Crystal	Symmetry	Functional	States at Fermi level [per eV per atom]
La5Sn2Si	I4/mcm	ML-r²SCAN	0.7
LaAg4Al8	I4/mmm	ML-r²SCAN	0.28
CoZn14Au	Amm2	ML-r²SCAN	0.25
SnPGe	P6122	ML-r²SCAN	0.24